Machine-learning estimates, not calculations

Pm-3m LaSn3(110) on Fddd InOF(011) by ML-estimated r2SCAN+rVV10 (remark: this method failed a lab check: work of separation) -> ideal work of separation 1.64 J/m2
Fm-3m ThSe(100) on I4/mcm Co2B(110) by ML-estimated r2SCAN+rVV10 -> ideal work of separation 3.17 J/m2
P-Ti3AlC(111) with an orthorhombic BiTi8O7(010) overlayer by ML-estimated r2SCAN+rVV10 -> ideal work of separation 2.7 J/m2
orthorhombic ruthenium diphosphide (010) with a tetragonal pentaniobium trisilicide (101) overlayer by ML-estimated r2SCAN+rVV10 (remark: this method failed a lab check: work of separation) -> ideal work of separation 3.61 J/m2